Estimates from a network trained on simulations for materials that may not exist.

## triclinic ErMoO₄Cl [P1̄]
ML-r2SCAN meta-GGA results
lattice contribution to the thermal conductivity at 300 K (directional average, single isotope per element, r2SCAN + BTE): 2.1 W/m·K